# Output of a DFT surrogate

| Compound | Space group | Functional | Elastic constant C11 [GPa] |
|---|---|---|---|
| LaZr2Ge9 | R-3m | ML-r2SCAN meta-GGA | 158 |